Estimated by a model fitted to DFT

crystal	symmetry	case	method	remark	result
zinc-blende SiGe	F-43m	Pt on Ge's site next to interstitial Na, an ordered alloy	estimated HSE06 hybrid DFT	-	E_bind (> 0 is attractive) for Pt_Ge′′ + Na_i^• -> (Pt_Ge–Na_i)′ 0.87 eV
MgO	-	substitutional Nb impurity at the Mg site complexed with a substitutional F impurity at the O site	ML-predicted HSE06 hybrid DFT	-	E_bind (> 0 is attractive) for E_F at the CBM 0.67 eV
CaF2	Fm-3m	substitutional Ga impurity at the Ca site complexed with a substitutional Cl impurity at the F site	ML-HSE06 hybrid DFT	shallow levels aren't counted	transition level (-/3-) above E_v 9.2 eV
ferroelectric orthorhombic HfO2	-	Be interstitial complexed with a substitutional C impurity at the O site	ML-estimated HSE06 hybrid DFT	-	E_bind (> 0 is attractive) for C_O′′ + Be_i^•• -> (C_O–Be_i)^× 2.18 eV
α-Al2O3	-	Cr interstitial complexed with a substitutional C impurity at the O site	estimated HSE06 hybrid DFT	-	E_bind (> 0 is attractive) for C_O^••• + Cr_i^••• -> (C_O–Cr_i)^•••••• -1.79 eV
molybdenite (MoS2)	P6_3/mmc	Li interstitial complexed with the Be interstitial	ML-HSE06 hybrid DFT	-	E_bind (> 0 is attractive) for Be_i^× + Li_i^• -> (Be_i–Li_i)^• 0.28 eV
monoclinic ZrO2	P21/c	C on O's site next to interstitial Fe	estimated HSE06 hybrid DFT	shallow levels aren't counted	transition level (4+/2+) above E_v 2.51 eV
zinc-blende ZnS	F-43m	Ca on Zn's site next to interstitial Cl	estimated HSE06 hybrid DFT	shallow levels aren't counted	acceptor level (0/-) above E_v 1.1 eV
β-Ga2O3	C2/m	substitutional Zn impurity at the Ga site complexed with a substitutional Cu impurity at the Ga site	ML-predicted HSE06 hybrid DFT	-	E_bind (> 0 is attractive) for Cu_Ga′ + Zn_Ga′ -> (Cu_Ga–Zn_Ga)′′ -0.19 eV
4H-SiC	-	substitutional F impurity at the C site complexed with a substitutional Bi impurity at the C site	ML-predicted HSE06 hybrid DFT	shallow levels aren't counted	transition level (4+/2+) above E_v 0.28 eV
hexagonal BN	-	Ge diffusing interstitially, -2 charge state	ML-predicted r2SCAN meta-GGA	-	migration barrier 0.6 eV
ordered Hf0.5Zr0.5O2	Pc	substitutional In impurity at the Hf site complexed with a substitutional As impurity at the Zr site, ordered alloy	ML-HSE06 hybrid DFT	shallow levels aren't counted	transition level (2-/4-) above E_v 4.87 eV
GaAs	-	substitutional Hf impurity at the Ga site complexed with antisite As on the Ga sublattice	ML-predicted HSE06 hybrid DFT	-	E_bind (> 0 is attractive) for neutral pair from neutral constituents 0.23 eV
alpha-quartz SiO2	P3_221	F interstitial complexed with a substitutional Li impurity at the Si site	ML-predicted HSE06 hybrid DFT	shallow levels aren't counted	transition level (3-/4-) above E_v 5.18 eV
quartz-type GeO2	-	O self-interstitial complexed with a substitutional Cl impurity at the O site	ML-HSE06 hybrid DFT	-	E_bind (> 0 is attractive) for Cl_O^• + O_i′′ -> (Cl_O–O_i)′ 2.76 eV
beta-Si3N4	-	substitutional Zr impurity at the Si site complexed with a substitutional Ge impurity at the Si site	ML-estimated HSE06 hybrid DFT	shallow levels aren't counted	transition level (0/2-) above E_v 4.39 eV